Please note that all values here are machine-learned estimates of the indicated method's results, not actual calculations or measurements. Some random noise has been added.

Density functional theory with ML-predicted r2SCAN puts the segregation energy (dopant energy at the best interface site minus that inside the semiconductor) for the Sc interstitial placed at the TiSi$_2$-on-Ge(100) interface (remark: an idealized interface) at about -2.33 eV.
At the ML-predicted HSE06 level, the association energy (isolated defects minus complex) for neutral defects for a Cd dopant on a Ge site paired with interstitial Zn in zinc-blende Si₀.₅Ge₀.₅ (modeled as an ordered alloy) is 1.9 eV.
When a substitutional Co impurity at the Ga site paired with a substitutional P impurity at the O site in monoclinic gallia is treated with ML-predicted HSE06, the binding energy (positive if they attract) (between neutral defects) is -0.7 eV.
The ML-predicted HSE06 neutral complex binding energy for 1L-MoTe$_2$ with substitutional C on the Mo site sitting right next to a single Ti adatom is about 4.44 eV.
